{"formula": "Na₂Sn(SeO₄)₂", "sg": "R3̄m", "xc": "ML-r²SCAN", "estimated electronic band gap [eV]": 3.46}
{"formula": "Y₂W₂C₃", "sg": "P2", "xc": "ML-r²SCAN", "estimated electronic band gap [eV]": 0.00}